Estimates for ideal, clean interfaces

At the estimated r2SCAN+rVV10 level, I4122 CdAs2(100) on P63mc CdS(0001)A shows a work of separation per unit area of 0.6 J/m^2.